Estimates, from a fitted model

Columns: ML-estimated thermal conductivity [W/m·K]; ML-estimated highest zone-center phonon frequency [cm⁻¹]
Eu$_{4}$Ge$_{3}$S$_{10}$ = 1.4 410
VSe4Ag3 = 0.75 340
Ba$_{3}$SnF$_{10}$ = 1.4 550
K$_{2}$Cd$_{5}$As$_{4}$ = 1.7 190
BaIn$_{2}$SiTe$_{6}$ = 0.47 380
Dy$_{4}$Si$_{3}$O$_{12}$ = 3.5 1000
S$_{3}$Sb = 2.0 430
Ba4FeTaO8 = 1.7 710